A fitted model's guesses for possibly hypothetical materials (not first-principles results):

## TiB on CdZnTe2(001)
ML-r2SCAN meta-GGA results
specific interfacial energy: 1.29 J m-2

## TiIr₃/3C-SiC (001) interface
ML-r2SCAN meta-GGA results
specific interfacial energy: 1.72 J m-2

## HfW₂/InAlAs₂ (001) interface
ML-r2SCAN meta-GGA results
specific interfacial energy: 0.61 J m-2

## Rh/GaSb (110) interface
ML-r2SCAN meta-GGA results
specific interfacial energy: -0.43 J m-2

## Au₂Bi/GaAs (001) interface
ML-r2SCAN meta-GGA results
specific interfacial energy: 0.50 J m-2

## PtSn₄/InAs (001) interface
ML-r2SCAN meta-GGA results
specific interfacial energy: 0.59 J m-2

## RhIn on Si(111)
ML-r2SCAN meta-GGA results
specific interfacial energy: -0.11 J m-2

## MgRh/Si (001) interface
ML-r2SCAN meta-GGA results
specific interfacial energy: -0.80 J m-2

## PtPb₄/ZnS (001) interface
ML-r2SCAN meta-GGA results
specific interfacial energy: 0.66 J m-2

## EuSi₂/GaN (0001̄) interface
ML-r2SCAN meta-GGA results
specific interfacial energy: 0.65 J m-2

## VNi₂Ga/AlSb (001) interface
ML-r2SCAN meta-GGA results
specific interfacial energy: 0.62 J m-2

## ScCu on diamond(001)
ML-r2SCAN meta-GGA results
specific interfacial energy: 2.28 J m-2